1. TlScSe4 (P4/nbm): ML-DFT-HSE06 estimated band gap 0.83 eV
2. F$_{12}$Hg$_{4}$NbNi (F$\bar{4}$3m): ML-DFT-HSE06 estimated band gap 0.00 eV
3. O$_{6}$SrTeV (P$\bar{3}$1c): ML-DFT-HSE06 estimated band gap 2.88 eV
4. Ag$_{2}$In$_{2}$Mo$_{3}$O$_{16}$Se (R3): an ML model of an optimally tuned hybrid estimated band gap 3.81 eV
5. Ba9Y2Si6O24 (P-1): ML-DFT-HSE06 estimated band gap 6.26 eV
6. CuInSSe$_{2}$Ti (Cmcm): ML-DFT-HSE06 estimated band gap 0.32 eV
7. Mn$_{2}$P$_{2}$Sr (I4/mmm): ML-DFT-HSE06 estimated band gap 1.04 eV
8. MgMnNi4P4PbO18 (P-1): ML-DFT-HSE06 estimated band gap 4.25 eV
9. Ge$_{3}$Ir$_{2}$N$_{3}$ (R$\bar{3}$): ML-DD-RSH-CAM with spin-orbit coupling estimated band gap 0.94 eV
10. CuGd$_{3}$S$_{7}$Si (P6$_{3}$): ML-DFT-HSE06 estimated band gap 2.72 eV
11. C$_{4}$CrS$_{3}$Te$_{3}$Ti$_{7}$Zn (P3m1): ML-HSE06+D3 estimated band gap 0.00 eV
12. CsYSi4Se10 (Amm2): ML-DFT-HSE06 estimated band gap 3.06 eV